Neural-network predictions (not simulated directly).

When β′-NbRu(101)/monoclinic As₂Te₃(001) is calculated with ML-r²SCAN+rVV10 with HSE06 band edges (remark: this method failed a lab check), the electron barrier is 0.12 eV.
We ran ML-r²SCAN+rVV10 with HSE06 band edges on trigonal NiTe₂(0001)/orthorhombic Sr₂Si(100) (remark: this method failed a lab check) and found that its electron barrier is 0.63 eV.
We ran ML-r²SCAN+rVV10 with HSE06 band edges on hexagonal NiAs(101̄1)/SiO₂(100) [P4₁2₁2] (remark: this method failed a lab check) and found that its electron barrier is 3.79 eV.
We ran ML-r²SCAN+rVV10 with HSE06 band edges on fcc Co(110)/mullite-type Bi₂Al₄O₉(001) (remark: this method failed a lab check) and found that its electron barrier is 1.52 eV.
We ran ML-r²SCAN+rVV10 with HSE06 band edges on fcc Pt(110)/orthorhombic CaH₂(100) (remark: this method failed a lab check) and found that its electron barrier is 1.88 eV.
When CsCl-type NdZn(110)/orthorhombic Ta₃I₇(001) is calculated with ML-r²SCAN+rVV10 with HSE06 band edges (remark: this method failed a lab check; 4f levels left out), the electron barrier is 0.48 eV.
When cubic Fe₄N(100)/sillenite Bi₁₂SiO₂₀(100), fit 3 is calculated with ML-r²SCAN+rVV10 with HSE06 band edges (remark: this method failed a lab check), the electron barrier is 0.99 eV.
When P-3m1 Ag2F(01-11) on R3m Sb2TeSe2(0001) is calculated with ML-r²SCAN+rVV10 with HSE06 band edges (remark: this method failed a lab check), the electron barrier is -0.31 eV.